Surrogate-model predictions

Task: estimate the ML-HSE result for nitrogen replacing oxygen neighboring gallium replacing aluminum in sapphire (alumina) (remark: shallow levels aren't counted).
Answer: acceptor level (0/−) below E_c 5.27 eV

Q: What does ML-HSE give for an oxygen interstitial neighboring lutetium replacing hafnium in monoclinic hafnium oxide (#14) (remark: shallow levels aren't counted)?
A: The acceptor level (0/−) above E_v is 1.22 eV.